# Neural-network predictions for real and hypothetical materials (not simulated directly)

Within ML-r²SCAN+rVV10, amorphous Ta90Zn10 oxide (remark: a learned potential made the glass) is found to have a density ρ of 7.48 g/cm^3.
amorphous Sn–In–Te–Se (24 at.% Sn, 8 at.% In, 36 at.% Te and 32 at.% Se) was studied in ML-r²SCAN+rVV10 (remark: a learned potential made the glass), where its density ρ equals 5.60 g/cm^3.
amorphous Co67Ta17Lu16 oxide was studied in ML-r²SCAN+rVV10 (remark: a learned potential made the glass), where its density ρ equals 7.11 g/cm^3.
Within ML-r²SCAN+rVV10, amorphous ZnInZrGaOx (Zn:In:Zr:Ga = 47:21:19:13) (remark: a learned potential made the glass) is found to have a density ρ of 5.79 g/cm^3.
amorphous In–W–Se (45 at.% In, 4 at.% W and 51 at.% Se) was studied in ML-r²SCAN+rVV10 (remark: a learned potential made the glass), where its density ρ equals 6.01 g/cm^3.
Within ML-r²SCAN+rVV10, amorphous Si-Al-O-N (cation ratio Si:Al = 53:47, N/(N+O) = 0.3) (remark: a learned potential made the glass) is found to have a density ρ of 2.87 g/cm^3.
Within ML-r²SCAN+rVV10, amorphous ZrSiTiLaOx (Zr:Si:Ti:La = 37:29:18:16) (remark: a learned potential made the glass) is found to have a density ρ of 4.49 g/cm^3.
Within ML-r²SCAN+rVV10, amorphous Si71Zr29 oxynitride with 58% N (remark: a learned potential made the glass) is found to have a density ρ of 3.69 g/cm^3.
Within ML-r²SCAN+rVV10, amorphous SrAlInOx (Sr:Al:In = 60:26:14) (remark: a learned potential made the glass) is found to have a density ρ of 4.48 g/cm^3.
Within ML-r²SCAN+rVV10, amorphous Zr68Al21Zn11 oxide (remark: a learned potential made the glass) is found to have a density ρ of 5.12 g/cm^3.
Within ML-r²SCAN+rVV10, amorphous Sn–As–P–Te (15 at.% Sn, 55 at.% As, 5 at.% P and 25 at.% Te) (remark: a learned potential made the glass) is found to have a density ρ of 5.40 g/cm^3.
amorphous ZnGaSnOx (Zn:Ga:Sn = 69:18:13) was studied in ML-r²SCAN+rVV10 (remark: a learned potential made the glass), where its density ρ equals 5.71 g/cm^3.